Surrogate-model predictions

[surrogate r2SCAN+rVV10] C2/m Ni3Sn4(100) on I4/mcm Co2B(101): work of separation (WoS) = 3.6 J/m^2
[surrogate r2SCAN+rVV10] L12-ordered CuAu₃(110)/cubic Ir(110) stack: work of separation (WoS) = 4.44 J/m^2
[surrogate r2SCAN+rVV10] tetragonal Pd₄Se(001)/monoclinic CoGe(100) stack: work of separation (WoS) = 3.62 J/m^2
[surrogate r2SCAN+rVV10] bcc Cs(111)/CsCl-type TiTc(111) stack: work of separation (WoS) = 0.97 J/m^2
[surrogate r2SCAN+rVV10] hexagonal HfB₂(101̄1)/NaCl-type InTe(100) stack: work of separation (WoS) = 1.48 J/m^2
[surrogate r2SCAN+rVV10] P-6m2 LiPd(10-11) on Cmc21 Ag2GeS3(100) (remark: this method failed a lab check: work of separation): work of separation (WoS) = 1.45 J/m^2
[surrogate r2SCAN+rVV10] spinel-structured MgGa₂O₄(001)/Tl(0001) interface (remark: this method failed a lab check: a work of adhesion's change between two substrates): interfacial cleavage energy = 0.52 J/m^2
[surrogate r2SCAN+rVV10] R-3m Bi(01-12) on Fm-3m ZrB12(100): work of separation (WoS) = 1.46 J/m^2
[surrogate r2SCAN+rVV10] hexagonal NiAs(101̄1)/tetragonal CuAlS₂(101) stack (remark: this method failed a lab check: work of separation): work of separation (WoS) = 1.22 J/m^2
[surrogate r2SCAN+rVV10] P-6m2 ZrTe(10-10) on Fm-3m TiC(100): work of separation (WoS) = 0.38 J/m^2
[surrogate r2SCAN+rVV10] L12-ordered CuAu₃(111)/orthorhombic Bi₂MoO₆(120) stack (remark: this method failed a lab check: work of separation): work of separation (WoS) = 0.82 J/m^2
[surrogate r2SCAN+rVV10] cubic TiW(111) [bcc (111)]/cubic ZnSe(110) stack (remark: this method failed a lab check: work of separation): work of separation (WoS) = 2.41 J/m^2
[surrogate r2SCAN+rVV10] monoclinic Ni₃Sn₄(001)/cubic CuCl(110) stack (remark: this method failed a lab check: work of separation): work of separation (WoS) = 0.97 J/m^2
[surrogate r2SCAN+rVV10] hexagonal Ta₂GaC(0001)/hexagonal LaBr₃(101̄0) stack (remark: this method failed a lab check: work of separation): work of separation (WoS) = 0.73 J/m^2
[surrogate r2SCAN+rVV10] hexagonal LaCu₂(0001)/hexagonal Ti₃Se₄(112̄0) stack: work of separation (WoS) = 1.4 J/m^2
[surrogate r2SCAN+rVV10] I4/mcm CuAl2(101) on Fm-3m Ag(100): work of separation (WoS) = 2.23 J/m^2
[surrogate r2SCAN+rVV10] rhombohedral SrZrN₂(101̄4)/half-Heusler NbFeSb(110) stack: work of separation (WoS) = 1.52 J/m^2
[surrogate r2SCAN+rVV10] monoclinic Ga₄GeO₈(001)/cubic AlP(110) stack: work of separation (WoS) = 1.92 J/m^2
[surrogate r2SCAN+rVV10] orthorhombic ScGe₂(010)/cubic PrN(100) stack (remark: this method failed a lab check: work of separation): work of separation (WoS) = 2.25 J/m^2
[surrogate r2SCAN+rVV10] cubic Na₂S(111)/trigonal SrMg₂Sb₂(0001) stack: work of separation (WoS) = 1 J/m^2
[surrogate r2SCAN+rVV10] P63/mmc Mg(0001) on I4/mmm Gd2BiO2(001): work of separation (WoS) = 1.57 J/m^2
[surrogate r2SCAN+rVV10] orthorhombic Fe₃Al₂Si₄(001)/orthorhombic SnS(100) stack (remark: this method failed a lab check: work of separation): work of separation (WoS) = 1.43 J/m^2
[surrogate r2SCAN+rVV10] La(111) on Y2SiO5(001) (X2 oxyorthosilicate structure) (remark: this method failed a lab check: a work of adhesion's change between two substrates): interfacial cleavage energy = 1.39 J/m^2
[surrogate r2SCAN+rVV10] P-3m1 PtSe2(0001) on Pm-3m Ca3BiN(110) (remark: this method failed a lab check: work of separation): work of separation (WoS) = 0.83 J/m^2